Learned estimates of DFT results for possibly hypothetical materials (not simulated directly)

## LaCaB3O7 (P21/m)
ML-HSE06 results
double refraction: 0.035

## Bi2Ni2O5 (P42/m)
ML-r2SCAN+U results
double refraction: 0.121

## CuIn3Sb2Te2 (P-4m2)
ML-HSE06 results
double refraction: 0.066

## ordered Sc0.5Ga0.5N (Pna21)
ML-r2SCAN, of the electrons alone, at long wavelengths results
double refraction: 0.061